formula  space group  theory  remark  result
rhombohedral Y6TeO12(0001) surface  R-3  ML-r²SCAN  -  ionization energy 6.32 eV
crystalline WZrN2 gate electrode on amorphous Al2O3, with 4.5 interfacial O atoms per nm²  -  ML-r²SCAN  a learned potential made the glass  unrelaxed work of separation 4.06 J/m²
orthorhombic SrSbO2I  Cmcm  ML-r2SCAN+rVV10  -  mean electron mass 0.70 m_e
PdSn/CdSe (000-1) contact  -  ML-r²SCAN  -  interface energy 0.78 J/m²
melt-quenched amorphous In2O3-SnO2-HfO2-MgO (32.9 mol% HfO2, 26.6 mol% In2O3 and 5.1 mol% MgO, balance SnO2)  -  ML-r²SCAN  a learned potential made the glass  static dielectric constant 16.4
orthorhombic KNa2GaO3(011) surface  Pnma  an ML model of the study of adsorption in HSE06 (starting from r2SCAN's structures)  -  adsorption energy of H2O by HSE06 -0.92 eV
orthorhombic Ti6IrSn5  Ibam  ML-r²SCAN  -  energy of formation -0.42 eV/atom
amorphous SiO2/HfO2 with an oxide layer of 75% Ta and 25% Dy  -  ML-r²SCAN  a learned potential made the glass; this method failed a lab check; the HfO2 is largely crystalline  threshold shift -0.148 V
monoclinic MnBr2·2H2O  C2/m  ML-r2SCAN+U+rVV10  -  hole mass 2.23 m_e
triclinic Eu2(N2O4)(HPO3)2·4H2O  P-1  ML-HSE  -  electronic permittivity 2.66
Zr18Zn5Si3Bi4  Amm2  ML-r²SCAN  -  energy of formation -0.51 eV/atom
tetragonal Cs2CaF4(001) surface  I4/mmm  ML-r²SCAN  -  ionization energy 6.46 eV